# Machine-learning estimates for known or invented materials (not calculations)

the a-Al$_{2}$O$_{3}$/AlSi$_{3}$ interface, interfacial oxygen 2 nm⁻² was studied in ML-r2SCAN (remark: a learned potential made the glass), where its ideal work of separation with unrelaxed surfaces equals 2.34 J/m2. V$_\text{Ti}^{0}$ in tetragonal Se$_{4}$Ti$_{5}$ [I4/m] (Ti-rich) was studied in ML-r2SCAN, where its formation energy E$_{f}$ equals 0.91 eV. Within ML-r2SCAN, the (1 0 0) surface plane of cubic Ca$_{9}$Ge$_{22}$Mn$_{12}$Sr$_{2}$ [I$\bar{4}$3m] is found to have a surface energy σ of 0.99 J/m2. orthorhombic AsS$_{2}$ [Pnma] was studied in ML-r2SCAN+rVV10, where its K$_{0}$ equals 21.2 GPa. Within ML-r2SCAN, triclinic NaScCr$_{2}$O$_{8}$·2H$_{2}$O [P$\bar{1}$] is found to have a static dielectric constant of 8.8. Within ML-r2SCAN, the a-HfO$_{2}$/largely disordered IrMg interface (remark: a learned potential made the glass) is found to have an ideal work of separation with unrelaxed surfaces of 3.81 J/m2. tetragonal Rb$_{4}$S$_{4}$Zr [P4$_{2}$] was studied in ML-r2SCAN+rVV10, where its valence-band hole effective mass equals 9.1 mₑ. Within ML-r2SCAN, Mg2Cd2SnSb [P4/mmm] is found to have a Drude plasma energy ħΩ_p of 6.95 eV. the a-ZrO$_{2}$/Ag$_{3}$Ba interface was studied in ML-r2SCAN (remark: a learned potential made the glass; this method failed a lab check), where its gate electrode EWF equals 3.54 eV. the a-HfO$_{2}$/Sb$_{3}$Be interface was studied in ML-r2SCAN (remark: a learned potential made the glass; this method failed a lab check), where its gate electrode EWF equals 3.92 eV. Within ML-r2SCAN, monoclinic Hf$_{3}$NiSi$_{3}$ [C2/m] is found to have an electron-phonon resistivity at 300 K of 54 μΩ·cm. Within ML-HSE06, the (01-12) surface of RbGdS2 [R-3m] (from the bulk band edges) is found to have an ionization energy of 5.22 eV.